| Formula | Symmetry | Theory | Conduction-band effective mass [m0] |
|---|---|---|---|
| C$_{16}$H$_{40}$As$_2$Ir$_2$Se$_6$ | P-1, triclinic | ML-r2SCAN+rVV10 | 2.28 |
| Ag2CdSiS4 | Pmn21 | ML-HSE06 with spin-orbit coupling where it matters, over all directions | 0.235 |
| Rb$_3$CaAs$_3$ | R-3m, rhombohedral | ML-r2SCAN+rVV10 | 0.69 |
| C14H11NO3S | P-1 | ML-r2SCAN+rVV10 | 7.4 |